At the ML-r2SCAN with HSE06's shift level, amorphous lutetium tantalum oxide (Lu0.63Ta0.37O1.87) (remark: a learned potential made the glass; this method failed a lab check) shows a predicted Tauc optical gap of 5.0 eV.
At the ML-r2SCAN+rVV10 level, tetragonal Na4CaGe2PbBr12 in P4212, #90 shows a CBM effective mass of 0.8 m₀.
At the ML-r²SCAN level, orthorhombic Cs9K3Se4S8 in P21212, #18 shows a r2SCAN high-frequency relative permittivity of 3.4.
According to ML-r²SCAN, triclinic HgPtF6 in P-1, #2 (evaluated at temperature T = 300 K) has a lattice contribution to thermal conductivity in the isotopically pure limit of 1.4 W/mK.
At the ML-r2SCAN+rVV10 level, a-HfScOxNy (Hf:Sc = 91:9, O:N = 53:47) (remark: a learned potential made the glass) shows a density ρ of 9.6 g/cm^3.
According to ML-r²SCAN, tetragonal LaAu2Si3 in I4mm, #107 has a predicted E_gap of 0.0 eV.
At the ML-r2SCAN+U and HSE06 level, orthorhombic lithium iron arsenate (LiFeAsO4) in C2221, #20 shows a total (electronic + ionic) dielectric constant of 7.
At the ML-HSE level, N on the Ge site (N_Ge) in tetragonal BeGeN2 in I-42d, #122 (remark: further charges may be stable) shows an ε(0/-1) − Ev of 3.1 eV.
At the ML-r²SCAN level, monoclinic Ac3ThAl4 in C2/m, #12 shows a predicted E_gap of 0.0 eV.
At the ML-r²SCAN level, a-Al-Hf-Zr-O (cation ratio Al:Hf:Zr = 86:11:3) (remark: a learned potential made the glass) shows a zero-frequency dielectric constant of 10.
At the ML-r²SCAN level, Fe-Co-Y metallic glass (28 at.% Co and 13 at.% Y, balance Fe) (remark: a learned potential made the glass) shows a density ρ of 7.2 g/cm^3.
At the ML-r2SCAN+rVV10 level, a-Ti30.6B5.6Sr4.3Al2.6O15.4N41.6 (remark: a learned potential made the glass) shows an elastic modulus (E) of 141 GPa.
At the ML-r2SCAN+rVV10 level, amorphous Hf64Nb20Y16 oxide (remark: a learned potential made the glass) shows a density ρ of 7.8 g/cm^3.
According to ML-r2SCAN+rVV10, the trigonal Sr3S2Se(10-11) surface in P-3m1, #164 (from the bulk band edges) has an IP of 4.7 eV.
At the ML-r²SCAN level, tetragonal cadmium gallium selenide (CdGa2Se4) in I-42m, #121 shows an ε∞ of 6.8.
According to ML-r²SCAN, rhombohedral Mg3Co3SiC2S6 in R3m, #160 has a formation energy of -0.7 eV per atom.
At the ML-HSE level, a Ta vacancy defect (Vac_Ta) in monoclinic Ca2TaN3 in C2/c, #15 (remark: further charges may be stable) shows an ε(+1/0) − Ev of 1.6 eV.
At the ML-r²SCAN level, a PtAl2/β-Ga2O3(-201) Schottky contact shows an interfacial energy γ of -2.4 J/m^2.
According to ML-r2SCAN+rVV10, monoclinic C12H10Ge4 in P21/c, #14 has a formation energy of 0.1 eV per atom.
According to ML-r2SCAN with HSE06 band edges, an YRh2/AlGaSb2(001) Schottky contact (remark: this method failed a lab check) has a Schottky barrier height for electrons of 0.3 eV.
At the ML-r2SCAN+rVV10 level, hexagonal In2PbP2 in P63/mmc, #194 shows a formation energy of -0.2 eV per atom.
At the ML-r²SCAN level, amorphous Al73Sc19La8 oxynitride with 23% N (remark: a learned potential made the glass) shows a predicted electronic gap counting tail states of 3.1 eV.
According to ML-r2SCANh, orthorhombic Y3Mg2ScHgS9 in Cmc21, #36 has an ε∞ of 6.0.
According to ML-r²SCAN, W3Cd on amorphous ZrO2 (remark: a learned potential made the glass; this method failed a lab check) has an effective work function of 4.0 eV.
According to ML-r2SCAN, quasi-harmonic to first order, monoclinic W3Te4 in C2/m, #12 has a direction-averaged linear expansion coefficient αL(300 K) computed with the r2SCAN functional of 11 10⁻⁶/K.
At the ML-r2SCAN+rVV10 with HSE06 band edges level, a cubic ZnSe(100)/cubic GaP(100) heterostructure shows a valence band offset of ZnSe with respect to GaP of -0.3 eV.
According to ML-HSE, a substitutional N impurity at the P site (N_P) in orthorhombic Sr3P4 in Fdd2, #43 (remark: further charges may be stable) has an ε(+1/0) − Ev of 0.4 eV.
According to ML-HSE06 + spin-orbit coupling, Al0.6875Ga0.3125Sb/In0.4375Al0.5625Sb on InP(110) (remark: this method failed a lab check) has a valence band offset of Al0.6875Ga0.3125Sb with respect to In0.4375Al0.5625Sb of -0.2 eV.
At the ML-r²SCAN level, orthorhombic CsPaWO6 in Imma, #74 shows a bulk modulus B of 121 GPa.
At the ML-r²SCAN level, a-SiO2/(Yb,B)Ox/a-HfO2 (Yb:B = 75:25 in the interlayer) (remark: a learned potential made the glass; this method failed a lab check; the HfO2 is largely crystalline) shows a threshold voltage shift ΔVth of -0.23 V.
According to ML-r²SCAN, cubic Mg13Al14 in Im-3m, #229 has a formation energy of 0.0 eV per atom.
At the ML-r2SCAN and r2SCAN+rVV10 level, ZnBi2O4 in C2/m shows an ε∞ of 5.5.